Estimates, from a fitted model

# ML-estimated elastic constant C33 [GPa]; ML-estimated linear thermal expansion coefficient [10⁻⁶/K]; ML-estimated Debye characteristic temperature [K]
DyCsCl4 (I41/a) 37.1, 28.8, 150
RbAs(HS2)2 (I-42d) 20.8, 27.4, 190
Mg(KO)2 82, 20.4, 390
CuIF (P4/nmm) 47.3, 22.2, 180
Be2TeCuSiS4 132, 8.5, 400
ScB2Pt2C 419, 7.3, 360
Y3Cs3CF16 62, 24.6, 240
RuC6 333, 4.6, 770
Mn3.36Sn0.64 170, 18.8, 340
Li4I2O (I4/mmm) 49.0, 35.8, 260
Ga0.95Ge0.05 103, 20.0, 270
SnNd5B2 95, 10.3, 210
Er2Sm 76, 11.7, 170
Cr2.04Se2.85O0.15 110, 10.8, 280
LuCu2B2Zr (I4/mmm) 224, 9.8, 410
Li7Te10 48.7, 27.2, 180